Q: What does an ML model of a dielectric-dependent hybrid + spin-orbit coupling give for the KTaO3–BaxPb1−xTiO3 (x = 0.5) heterointerface grown on LaAl0.75In0.25O3(001) (remark: this method failed a lab check)?
A: The band offset CBM(Ba0.5Pb0.5TiO3) − CBM(KTaO3) is -0.17 eV.

Q: What does an ML model of a dielectric-dependent hybrid + spin-orbit coupling give for Ba0.5Sr0.5Hf0.5Sn0.5O3/KTaO3 on PbZrO3(001) (remark: this method failed a lab check)?
A: The band offset CBM(KTaO3) − CBM(Ba0.5Sr0.5Hf0.5Sn0.5O3) is -2.58 eV.

Q: What does an ML model of a dielectric-dependent hybrid + spin-orbit coupling give for K0.5Na0.5Ta0.5Nb0.5O3/BiScO3 on SrSnO3(001) (remark: this method failed a lab check)?
A: The band offset CBM(BiScO3) − CBM(K0.5Na0.5Ta0.5Nb0.5O3) is 0.81 eV.

Task: estimate the ML model of a dielectric-dependent hybrid + spin-orbit coupling result for the PbZrxTi1−xO3 (x = 0.75)–BiInO3 heterointerface grown on Ba0.5Pb0.5Zr0.5Ge0.5O3(001) (remark: this method failed a lab check).
Answer: band offset CBM(BiInO3) − CBM(PbZr0.75Ti0.25O3) 0.23 eV

Task: estimate the ML model of a dielectric-dependent hybrid + spin-orbit coupling result for the LaxBi1−xLuO3 (x = 0.5)–PbTiO3 heterointerface grown on LaInO3(001) (remark: this method failed a lab check).
Answer: band offset CBM(PbTiO3) − CBM(La0.5Bi0.5LuO3) -1.49 eV

Q: What does an ML model of a dielectric-dependent hybrid + spin-orbit coupling give for Sr0.5Pb0.5Hf0.25Ti0.75O3/LaScO3 on Ba0.5Pb0.5Hf0.25Sn0.75O3(001) (remark: this method failed a lab check)?
A: The band offset CBM(LaScO3) − CBM(Sr0.5Pb0.5Hf0.25Ti0.75O3) is 2.55 eV.

Q: What does an ML model of a dielectric-dependent hybrid + spin-orbit coupling give for the BaxCa1−xHfO3 (x = 0.5)–BiAlxLu1−xO3 (x = 0.5) heterointerface grown on LaInO3(001) (remark: this method failed a lab check)?
A: The band offset CBM(BiAl0.5Lu0.5O3) − CBM(Ba0.5Ca0.5HfO3) is -1.75 eV.

Q: What does an ML model of a dielectric-dependent hybrid + spin-orbit coupling give for the PbSnO3–LaAlO3 heterointerface grown on Y0.5Bi0.5ScO3(001) (remark: this method failed a lab check)?
A: The band offset CBM(LaAlO3) − CBM(PbSnO3) is 1.70 eV.

Q: What does an ML model of a dielectric-dependent hybrid + spin-orbit coupling give for β-Al0.5In0.5GaO3/β-AlIn0.25Ga0.75O3 on β-Al0.25In0.25Ga1.5O3(001) (remark: this method failed a lab check)?
A: The band offset CBM(β-AlIn0.25Ga0.75O3) − CBM(β-Al0.5In0.5GaO3) is 0.52 eV.

Task: estimate the ML model of a dielectric-dependent hybrid + spin-orbit coupling result for La0.5Bi0.5Ga0.75Sc0.25O3/CaSnO3 on GdScO3(001) (remark: this method failed a lab check).
Answer: band offset CBM(CaSnO3) − CBM(La0.5Bi0.5Ga0.75Sc0.25O3) -0.56 eV

Task: estimate the ML model of a dielectric-dependent hybrid + spin-orbit coupling result for the BaxSr1−xZrO3 (x = 0.5)–BaxSr1−xTiO3 (x = 0.5) heterointerface grown on LaAl0.5In0.5O3(001) (remark: this method failed a lab check).
Answer: band offset CBM(Ba0.5Sr0.5TiO3) − CBM(Ba0.5Sr0.5ZrO3) -1.51 eV

Q: What does an ML model of a dielectric-dependent hybrid + spin-orbit coupling give for La0.5Y0.5GaO3/AgTaO3 on SrTiO3(001) (remark: this method failed a lab check)?
A: The band offset CBM(AgTaO3) − CBM(La0.5Y0.5GaO3) is -1.93 eV.

Task: estimate the ML model of a dielectric-dependent hybrid + spin-orbit coupling result for the LaAlxLu1−xO3 (x = 0.25)–NaSbO3 heterointerface grown on CaTiO3(001) (remark: this method failed a lab check).
Answer: band offset CBM(NaSbO3) − CBM(LaAl0.25Lu0.75O3) -3.81 eV

Q: What does an ML model of a dielectric-dependent hybrid + spin-orbit coupling give for the BaTiO3–PbHfO3 heterointerface grown on La0.5Y0.5ScO3(001) (remark: this method failed a lab check)?
A: The band offset CBM(PbHfO3) − CBM(BaTiO3) is 0.52 eV.

Q: What does an ML model of a dielectric-dependent hybrid + spin-orbit coupling give for Sr0.5Ca0.5Zr0.75Ti0.25O3/PbZr0.25Ti0.75O3 on YInO3(001) (remark: this method failed a lab check)?
A: The band offset CBM(PbZr0.25Ti0.75O3) − CBM(Sr0.5Ca0.5Zr0.75Ti0.25O3) is -1.02 eV.

Task: estimate the ML model of a dielectric-dependent hybrid + spin-orbit coupling result for the LaGaO3–BaxSr1−xTiO3 (x = 0.5) heterointerface grown on NaTa0.25Nb0.75O3(001) (remark: this method failed a lab check).
Answer: band offset CBM(Ba0.5Sr0.5TiO3) − CBM(LaGaO3) -2.14 eV

Task: estimate the ML model of a dielectric-dependent hybrid + spin-orbit coupling result for the β-Al0.25In0.5Ga1.25O3–β-AlxIn1−xGaO3 (x = 0.5) heterointerface grown on β-In0.25Ga1.75O3(001) (remark: this method failed a lab check).
Answer: band offset CBM(β-Al0.5In0.5GaO3) − CBM(β-Al0.25In0.5Ga1.25O3) 0.15 eV

Q: What does an ML model of a dielectric-dependent hybrid + spin-orbit coupling give for the BaHfxTi1−xO3 (x = 0.75)–LaxY1−xLuO3 (x = 0.5) heterointerface grown on Ba0.5Pb0.5Hf0.25Sn0.75O3(001) (remark: this method failed a lab check)?
A: The band offset CBM(La0.5Y0.5LuO3) − CBM(BaHf0.75Ti0.25O3) is 2.64 eV.

Task: estimate the ML model of a dielectric-dependent hybrid + spin-orbit coupling result for the β-(AlxIn1−x)2O3 (x = 0.75)–β-AlxIn1−xGaO3 (x = 0.5) heterointerface grown on β-Ga2O3(001) (remark: this method failed a lab check).
Answer: band offset CBM(β-Al0.5In0.5GaO3) − CBM(β-Al1.5In0.5O3) -0.83 eV

Task: estimate the ML model of a dielectric-dependent hybrid + spin-orbit coupling result for the β-Ga2O3–β-Al0.25In0.5Ga1.25O3 heterointerface grown on β-AlIn0.25Ga0.75O3(001) (remark: this method failed a lab check).
Answer: band offset CBM(β-Al0.25In0.5Ga1.25O3) − CBM(β-Ga2O3) -0.21 eV

Q: What does an ML model of a dielectric-dependent hybrid + spin-orbit coupling give for β-Al0.25In0.25Ga1.5O3/β-Al0.5In0.5GaO3 on β-Al1.5In0.5O3(001) (remark: this method failed a lab check)?
A: The band offset CBM(β-Al0.5In0.5GaO3) − CBM(β-Al0.25In0.25Ga1.5O3) is -0.04 eV.

Task: estimate the ML model of a dielectric-dependent hybrid + spin-orbit coupling result for the LaAlxSc1−xO3 (x = 0.25)–AgSbO3 heterointerface grown on KTa0.25Nb0.75O3(001) (remark: this method failed a lab check).
Answer: band offset CBM(AgSbO3) − CBM(LaAl0.25Sc0.75O3) -4.04 eV

Q: What does an ML model of a dielectric-dependent hybrid + spin-orbit coupling give for the SrSnO3–BaZrO3 heterointerface grown on BaSn0.5Ti0.5O3(001) (remark: this method failed a lab check)?
A: The band offset CBM(BaZrO3) − CBM(SrSnO3) is 1.31 eV.

Task: estimate the ML model of a dielectric-dependent hybrid + spin-orbit coupling result for the BaxSr1−xZrO3 (x = 0.5)–CaHfO3 heterointerface grown on GdScO3(001) (remark: this method failed a lab check).
Answer: band offset CBM(CaHfO3) − CBM(Ba0.5Sr0.5ZrO3) 1.25 eV